Compound; Theory; Remark; Energy of formation [eV/atom]
amorphous Ta0.77Si0.13Ge0.1O2.39; ML-r2SCAN+rVV10; a learned potential made the glass; -2.9
melt-quenched amorphous SiYON (35.6 at.% Si, 6.3 at.% Y, 13.4 at.% O and 44.8 at.% N); ML-r2SCAN+rVV10; a learned potential made the glass; -1.6